Estimates for ideal, clean interfaces

formula; theory; remark; work of separation [J/m²]
β-Mo₂N (101)/antiperovskite Ti₃InN (110); ML-r²SCAN+rVV10; -; 4.9
P6422 TaSi2(0001) on Fm-3m Cs2SnCl6(111); ML-r²SCAN+rVV10; this method failed a lab check: work of separation; 0.9
Pm-3m MgAu(111) on P63mc ZnS(0001)B; ML-r²SCAN+rVV10; this method failed a lab check: work of separation; 1.4
cubic PtSn₂ (111)/tetragonal AlGaAs₂ (100) [zincblende (110)]; ML-r²SCAN+rVV10; this method failed a lab check: work of separation; 0.9
B-terminated TaB₂ (0001) covered by CuAu (101); ML-r²SCAN+rVV10; this method has passed no lab check, and failed one on pairs that react; 2.5
trigonal CaZn₂P₂ (0001)/orthorhombic Pb₃O₄ (100); ML-r²SCAN+rVV10; -; 0.8
Fm-3m Ag(111) on Fm-3m Ca(111); ML-r²SCAN+rVV10; -; 1.9
rutile IrO₂ (100)/tetragonal CoPt (001); ML-r²SCAN+rVV10; -; 3.6